Machine-learning estimates, not calculations

According to ML-predicted r2SCAN+rVV10, RbSmSe2(10-14) (R-3m) with a Cu3Al(100) (Pmmn) overlayer (remark: this method failed a lab check: work of separation) has a work of separation of 0.78 J m⁻².
According to ML-predicted r2SCAN+rVV10, Sr2PdO3(001) (Immm) with a TiN(100) (Fm-3m) overlayer (remark: this method failed a lab check: work of separation) has a work of separation of 0.99 J m⁻².
According to ML-predicted r2SCAN+rVV10, LiBr(110) (Fm-3m) with a CdTe(110) (F-43m) overlayer has a work of separation of 0.23 J m⁻².
At the ML-predicted r2SCAN+rVV10 level, Ba(110)/RuB2(210) (ruthenium diboride structure) (remark: this method has passed no lab check, and failed one on pairs that react) shows a work of separation of 2.15 J m⁻².
At the ML-predicted r2SCAN+rVV10 level, InVO4(010) (Cmcm) with a TaS2(0001) (P63/mmc) overlayer (remark: this method failed a lab check: work of separation) shows a work of separation of 0.28 J m⁻².
According to ML-predicted r2SCAN+rVV10, Al2O3(100) (C2/m) with a SiSe2(010) (Ibam) overlayer has a work of separation of 0.28 J m⁻².
According to ML-predicted r2SCAN+rVV10, P21/c BaO2H2(001) on I-42d CuPN2(100) has a work of separation of 1.24 J m⁻².
According to ML-predicted r2SCAN+rVV10, I4/mcm CuAl2(211) on R-3m Sr2NI(10-14) (remark: this method failed a lab check: work of separation) has a work of separation of 1.21 J m⁻².
According to ML-predicted r2SCAN+rVV10, Pt2Te3(0001) (R-3m) with a NbAs(103) (I41md) overlayer has a work of separation of 0.69 J m⁻².
At the ML-predicted r2SCAN+rVV10 level, Ba2PbO4(001) (I4/mmm) with a NiB(010) (Cmcm) overlayer (remark: this method failed a lab check: work of separation) shows a work of separation of 1.21 J m⁻².
According to ML-predicted r2SCAN+rVV10, P-421c Pd4S(001) on P-3m1 La2O2S(0001) (remark: this method failed a lab check: work of separation) has a work of separation of 1.42 J m⁻².
According to ML-predicted r2SCAN+rVV10, Pm-3m TbMg(100) on R-3c Zr3O(10-11) has a work of separation of 2.63 J m⁻².
According to ML-predicted r2SCAN+rVV10, Au(111) (Fm-3m) with a TiGa3(112) (I4/mmm) overlayer has a work of separation of 2.34 J m⁻².
At the ML-predicted r2SCAN+rVV10 level, CsAgO(110) (I4/m) with a Si3Ge(112) (P-4m2) [diamond structure (110)] overlayer shows a work of separation of 0.67 J m⁻².
At the ML-predicted r2SCAN+rVV10 level, ZrN(100) (Fm-3m) with a LaPd3(100) (Pm-3m) overlayer shows a work of separation of 2.71 J m⁻².
At the ML-predicted r2SCAN+rVV10 level, CaCO3(0001) (R-3c) with a Si(111) (Fd-3m) overlayer shows a work of separation of 1.06 J m⁻².
At the ML-predicted r2SCAN+rVV10 level, Rb2PbCl6(111) (Fm-3m) with a Nb3Sn(111) (Pm-3n) overlayer (remark: this method failed a lab check: work of separation) shows a work of separation of 2.43 J m⁻².
At the ML-predicted r2SCAN+rVV10 level, Im-3m W(111) on P21/m In6S7(001) (remark: this method failed a lab check: work of separation) shows a work of separation of 2.63 J m⁻².
According to ML-predicted r2SCAN+rVV10, Zr5Si3(0001) (P63/mcm) with a Rh(100) (Fm-3m) overlayer has a work of separation of 5.1 J m⁻².
According to ML-predicted r2SCAN+rVV10, P63/mcm Y5Si3(0001) on P63/mmc Hf(0001) has a work of separation of 3.07 J m⁻².
According to ML-predicted r2SCAN+rVV10, Fm-3m Al(110) on Fddd Sc2Te3(001) (remark: this method failed a lab check: work of separation) has a work of separation of 0.65 J m⁻².
At the ML-predicted r2SCAN+rVV10 level, CaZrO3(100) (Pnma) with a LuMg(100) (Pm-3m) overlayer (remark: this method failed a lab check: work of separation) shows a work of separation of 2.03 J m⁻².
According to ML-predicted r2SCAN+rVV10, Pnma TiSi(001) on Fm-3m Co(111) has a work of separation of 3.69 J m⁻².
At the ML-predicted r2SCAN+rVV10 level, P6/mmm YSi2(11-20) on Pnma Ru2Si(100) shows a work of separation of 4.67 J m⁻².
At the ML-predicted r2SCAN+rVV10 level, RbN3(100) (I4/mcm) with a Cu2CdSnTe4(103) (I-42m) overlayer shows a work of separation of 0.25 J m⁻².
At the ML-predicted r2SCAN+rVV10 level, PtF4(110) (Fdd2) with a Ti3Al(10-10) (P63/mmc) overlayer (remark: this method failed a lab check: work of separation) shows a work of separation of 7.01 J m⁻².
According to ML-predicted r2SCAN+rVV10, ZrN(100) (Fm-3m) with a LuMg(100) (Pm-3m) overlayer has a work of separation of 2.32 J m⁻².
At the ML-predicted r2SCAN+rVV10 level, Fm-3m PtIn2(111) on Im-3m W(100) shows a work of separation of 3.04 J m⁻².
At the ML-predicted r2SCAN+rVV10 level, Pt(100) (Fm-3m) with a MoO2(10-1) (P21/c) overlayer shows a work of separation of 2 J m⁻².
At the ML-predicted r2SCAN+rVV10 level, Pm-3m YPt3(111) on P6322 BaAl2O4(0001) (remark: this method failed a lab check: work of separation) shows a work of separation of 1.83 J m⁻².
According to ML-predicted r2SCAN+rVV10, I41/amd Sn(101) on P6/mmm MgB2(10-11) has a work of separation of 1.45 J m⁻².
At the ML-predicted r2SCAN+rVV10 level, Gd3NbO7(100) (Cmcm) with an YAlO3(100) (Pnma) overlayer shows a work of separation of 2.02 J m⁻².